# Properties predicted by machine learning for known or invented materials

[ML-rev-vdW-DF2] Sr6P3BrClF (space group #33): estimated bandgap = 1.4 eV
[ML-r²SCAN] ScHf2Zn (space group I4/mmm): modulus of rigidity (G) = 53 GPa
[ML-r2SCAN+rVV10] melt-quenched amorphous B0.62La0.22Zr0.16O1.58 (remark: a learned potential made the glass): E-modulus = 72 GPa
[ML-r2SCAN with HSE06 band edges] BAs (110) with a Zr2Si overlayer (remark: this method failed a lab check): electron injection barrier = 1.4 eV
[ML-RPBE] Ti4WC5 (space group R-3m), (10-110) surface: DFT-RPBE adsorption energy E_ads of O = 0.3 eV
[ML-HSE06 with spin–orbit coupling] junction between GaAsP (12.5% P) and AlGaP (62.5% Al) on a (001) AlP substrate (remark: this method failed a lab check): barrier height for electrons going from GaAs0.875P0.125 to Al0.625Ga0.375P = -0.4 eV
[ML-r2SCAN+rVV10] amorphous Nb44Ti42La14 oxide (remark: a learned potential made the glass): density ρ = 4.6 g/cc
[ML-r²SCAN] Pt7Zn5B3 (space group #216): plasma energy ħω_p = 3.2 eV